Crystal & Space group & Method & Result \\
\hline
Rh5RuPd2 & I4/mmm & ML-r2SCAN & Debye temperature θ_D 440 K \\
LaZnSb & P3m1 & ML-r²SCAN+rVV10 & elastic tensor component C33 93 GPa \\